crystal; space group; functional; electron effective mass [mₑ]
Li₂TaNbO₆; No. 146; ML-DFT-r2SCAN; 2.0
Sr₁₀Ti₃Ru₂Pt₅O₃₀; No. 14; ML-DFT-r2SCAN; 2.3
NiBi₄O₇; No. 179; ML-r²SCAN+U; 0.8
Ca4O(PO4)2; P21; ML-DFT-r2SCAN; 0.6
Zn2Ga4TeSe3S4; P1; ML-r²SCAN+rVV10; 0.22
Cs₃GaCr₂Se₆; No. 12; ML-DFT-r2SCAN; 1.4
C12H17NO3S; P-1; ML-r²SCAN+rVV10; 7
RbPd(PO₄)₂; No. 2; ML-DFT-r2SCAN; 6